formula & symmetry & theory & largest phonon frequency in the Brillouin zone [cm⁻¹] \\
\hline
CrVO4 & Cmcm & ML-r2SCAN+U & 981 \\
vanadium iron cobalt oxide V2FeCo2O9 & Pnma & ML-r2SCAN+U & 976 \\
zinc technetium fluoride ZnTcF6 & R-3 & ML-r2SCAN+U & 664 \\
BeAlBO4 & Pnma & ML-r²SCAN & 1234 \\
ZnAlON & Pmc21 & ML-r²SCAN & 887 \\
Tb2O3 & P-3m1 & ML-r²SCAN & 615 \\
Ca4Hg2NCl9 & R3m & ML-r2SCAN+rVV10 & 579 \\
hafnium copper silicide Hf3Cu4Si2 & P-62m & ML-r²SCAN & 389 \\
MnIn2Te3S & P1 & ML-r2SCAN+rVV10 & 312 \\
MnCrP2S6 & P2/c & ML-r2SCAN+rVV10 & 615 \\
nickel hafnium oxide NiHf2O5 & Cmcm & ML-r²SCAN & 800 \\
Ba3PN & Pnma & ML-r2SCAN+rVV10 & 383 \\